# ML estimates for materials that may not exist (not simulated directly)

The P–S antisite pair in tetragonal Ga6 Li1 P1 S12 [P4mm] (charge: 0) was studied in ML-DFT-r2SCAN, where its energy required to interchange two atoms on nearby lattice sites equals 2.1 eV.
Within ML-DFT-r2SCAN, Cu and Mg on each other's sites in CuMg2MoO6 [P21/c] (charge: 0) is found to have an energy required to interchange two atoms on nearby lattice sites of 0.3 eV.
Within ML-DFT-r2SCAN, Ba and Eu on each other's sites in Eu2BaO4 [P63mc] (charge: 0) is found to have an energy required to interchange two atoms on nearby lattice sites of 1.6 eV.
Within ML-DFT-r2SCAN, Ni and Hg on each other's sites in HgNi5O6 [C2/m] (charge: 0) is found to have an energy required to interchange two atoms on nearby lattice sites of 0.4 eV.